Values estimated by a neural network for known or invented materials:

1. Pd on Ga2AsSb (001): ML-DFT (r2SCAN) interface energy -1.91 J/m²
2. monoclinic C4H2Cl2N2S (space group P21/c): ML-r²SCAN+rVV10 mean electron mass 4.9 m_e